crystal, theory, remark, modulus of elasticity [GPa]
"amorphous germanium-silicon-selenium-sulfur (7 at.% Ge, 18 at.% Si, 61 at.% Se and 14 at.% S)", ML-r²SCAN+rVV10, a learned potential made the glass, 11.7
a-W19.6Y4.4Hf3.6O72.5, ML-r²SCAN+rVV10, a learned potential made the glass, 45.6
a-Ta13.5Ti11.6Al3.8Nb2.5O68.7, ML-r²SCAN+rVV10, a learned potential made the glass, 100
amorphous Fe68P23Ta9, ML-r²SCAN, a learned potential made the glass; the modulus is about 15% above a fully relaxed glass's, 154
"a-B:H (45 at.% H, ρ = 1.688 g/cm³)", ML-r²SCAN+rVV10, a learned potential made the glass, 119
amorphous Zn66La14In12Ge8 oxide, ML-r²SCAN+rVV10, a learned potential made the glass, 88
amorphous Al75Si25 oxynitride with 5% N, ML-r²SCAN+rVV10, a learned potential made the glass, 138
a-Hf30.5Ta1.3Si1.3O66.9, ML-r²SCAN+rVV10, a learned potential made the glass, 146
amorphous Fe56Cu19Al17Mg8 oxide, ML-r²SCAN+rVV10, a learned potential made the glass, 106
Mo3B amorphous alloy, ML-r²SCAN, a learned potential made the glass; the modulus is about 15% above a fully relaxed glass's, 223
"lanthanum-iron-titanium-silicon amorphous alloy (60 at.% La, 16 at.% Fe, 6 at.% Ti and 18 at.% Si)", ML-r²SCAN, a learned potential made the glass; the modulus is about 15% above a fully relaxed glass's, 38.1
amorphous Si79B18Bi3 oxynitride with 53% N, ML-r²SCAN+rVV10, a learned potential made the glass, 144
"amorphous tantalum-arsenic-antimony-selenium (22 at.% Ta, 41 at.% As, 19 at.% Sb and 18 at.% Se)", ML-r²SCAN+rVV10, a learned potential made the glass, 47.6
a-ITZO (Zn:Sn:In = 76:20:4), ML-r²SCAN+rVV10, a learned potential made the glass, 104
a-SiB0.316 (ρ = 2.424 g/cm³), ML-r²SCAN+rVV10, a learned potential made the glass, 135
amorphous Ir81Si15Lu4 oxynitride with 38% N, ML-r²SCAN+rVV10, a learned potential made the glass, 116
a-Ti23.6Nb8.3O68.1, ML-r²SCAN+rVV10, a learned potential made the glass, 108
a-La23.2Si15.5O52.1N9.2, ML-r²SCAN+rVV10, a learned potential made the glass, 83
a-B32.6Mg6.2Ga2.5O58.8, ML-r²SCAN+rVV10, a learned potential made the glass, 48.2
amorphous Ge80Zn14Si6 oxide, ML-r²SCAN+rVV10, a learned potential made the glass, 48.9
amorphous Sn44Zn36Al20 oxide, ML-r²SCAN+rVV10, a learned potential made the glass, 123
a-Sn21Ta5In4.7Si2.7O66.7, ML-r²SCAN+rVV10, a learned potential made the glass, 115
a-Hf16.4Ta8Y4.7La4.4O66.5, ML-r²SCAN+rVV10, a learned potential made the glass, 120
a-Al17.4Si10.9Hf8O63.8, ML-r²SCAN+rVV10, a learned potential made the glass, 117